Cu₃Au(111) on an yttrium orthosilicate (001) (X2 oxyorthosilicate structure) substrate
functional: ML-r2SCAN+rVV10 with HSE06 band edges
ΦBn: 3.54 eV

CuAu(101) on CaCO3(10−14) (calcite structure)
functional: ML-r2SCAN+rVV10 with HSE06 band edges
ΦBn: 4.04 eV

cadmium(0001) on a hafnium oxide (100) (polar orthorhombic hafnia structure) substrate
functional: ML-r2SCAN+rVV10 with HSE06 band edges
ΦBn: 1.40 eV

CuZn(110) on a tellurium dioxide (100) (paratellurite structure) substrate
functional: ML-r2SCAN+rVV10 with HSE06 band edges
ΦBn: 1.75 eV

palladium(111) on a lanthanum oxide (0001) (A-type sesquioxide structure) substrate
functional: ML-r2SCAN+rVV10 with HSE06 band edges
ΦBn: 2.92 eV

aluminum(111) on a silica(101) (α-cristobalite structure) substrate
functional: ML-r2SCAN+rVV10 with HSE06 band edges
ΦBn: 3.25 eV

copper(111) on a lanthanum oxyorthosilicate (100) (X1 oxyorthosilicate structure) substrate
functional: ML-r2SCAN+rVV10 with HSE06 band edges
ΦBn: 2.85 eV

Tl(0001) on ZnAl2O4(001) (spinel structure)
functional: ML-r2SCAN+rVV10 with HSE06 band edges
ΦBn: 2.06 eV

cobalt aluminide (110) on a gallium oxide (100) (β-gallia structure) substrate
functional: ML-r2SCAN+rVV10 with HSE06 band edges
ΦBn: 0.31 eV

Ta(110) on LiAlO2(100) (γ-LiAlO2 structure)
functional: ML-r2SCAN+rVV10 with HSE06 band edges
ΦBn: 1.99 eV

bismuth(0001) on a barium fluoride (111) (fluorite structure) substrate
functional: ML-r2SCAN+rVV10 with HSE06 band edges
ΦBn: 3.86 eV

ruthenium(0001) on an YLF(101) (scheelite structure) substrate
functional: ML-r2SCAN+rVV10 with HSE06 band edges
ΦBn: 4.27 eV